Chapter 3 focuses on Ga1.1Sb0.9S0.15, with an ML-estimated band gap of 0.60 eV. Chapter 3 focuses on Ca2V2S3O2, with an ML-estimated band gap of 1.25 eV. Chapter 3 focuses on Lu2ScNbS7 [#227], with an ML-estimated band gap of 1.14 eV. Chapter 3 focuses on Cs0.8N0.2Ta3Se2O12, with an ML-estimated band gap of 3.65 eV. Chapter 3 focuses on Ag2Te0.75S0.25, with an ML-estimated band gap of 0.24 eV. Chapter 3 focuses on Rb2Te3Se3O16, with an ML-estimated band gap of 3.32 eV. Chapter 3 focuses on Ba2Al2CoPO5, with an ML-estimated band gap of 0.91 eV. Chapter 3 focuses on Cs2Lu8O13 [P21/m], with an ML-estimated band gap of 4.94 eV. Chapter 3 focuses on SiSbPd, with an ML-estimated band gap of 0.71 eV. Chapter 3 focuses on Tl3Ag3S4, with an ML-estimated band gap of 1.63 eV. Chapter 3 focuses on LaSb2SeCl11, with an ML-estimated band gap of 1.15 eV. Chapter 3 focuses on Sr2Ni0.95Cd0.05TeO6, with an ML-estimated band gap of 4.22 eV. Chapter 3 focuses on Cu2Te2I2O5, with an ML-estimated band gap of 1.75 eV. Chapter 3 focuses on GeSeS, with an ML-estimated band gap of 2.23 eV. Chapter 3 focuses on Zr0.4Sn0.6O2, with an ML-estimated band gap of 4.08 eV. Chapter 3 focuses on K2Nb4O11, with an ML-estimated band gap of 3.51 eV.